Predictions of a model fitted to DFT for possibly hypothetical materials

Task: estimate the ML-r2SCAN+rVV10 with HSE06 band edges result for the Al_Sb defect in InGa2Sb3 (indium gallium antimonide) (No. 9) (under the most favorable growth conditions for the defect) (remark: further charges may be stable).
Answer: formation energy with the Fermi level at midgap 1.12 eV

Q: What does ML-r2SCAN+rVV10 give for amorphous Se-Sb-Si-S (14 at.% Sb, 14 at.% Si and 7 at.% S, balance Se) (remark: a learned potential made the glass)?
A: The formation energy per atom (E_form) is -0.23 eV per atom.

Q: What does ML-HSE06 with spin–orbit coupling give for In0.625Ga0.375As/In0.75Ga0.25As0.625Sb0.375 on InP(001) (remark: this method failed a lab check)?
A: The E_v(In0.625Ga0.375As) - E_v(In0.75Ga0.25As0.625Sb0.375) is -0.52 eV.

Task: estimate the ML-HSE result for amorphous silicon lanthanum yttrium oxide (Si0.68La0.23Y0.09O1.84) (remark: a learned potential made the glass).
Answer: predicted electronic gap counting tail states 5.83 eV

Q: What does ML-r²SCAN give for TaCrC2 (R-3m)?
A: The shear modulus μ is 202 GPa.

Task: estimate the ML-r2SCAN+rVV10 result for a neutral Se vacancy in RhPSe (Pmn21) (Se-rich).
Answer: formation enthalpy 3.25 eV

Q: What does ML-r²SCAN give for CaCdSi2P4 (No. 82)?
A: The m_h is 0.66 m_e.

Q: What does ML-r²SCAN give for Cs3Bi2Cl9 (cesium bismuth chloride) (No. 62)?
A: The electronic dielectric constant is 3.26.

Q: What does ML-HSE give for Co8IrS8 (cobalt iridium sulfide) (No. 225)?
A: The predicted bandgap is 0.00 eV.

Q: What does ML-r²SCAN give for AlRuO3 (aluminum ruthenium oxide) (No. 7)?
A: The predicted bandgap is 0.11 eV.

Task: estimate the ML-r2SCAN+rVV10 with HSE06 band edges result for a film of Ca(001) on corundum-structured Ga2O3(0001).
Answer: E_c − E_F at the interface 0.05 eV

Task: estimate the ML-r2SCAN+rVV10 result for ZrS3(001) grown on Nb3Te4(11-20) (remark: this method failed a lab check).
Answer: interface separation energy 0.39 J m-2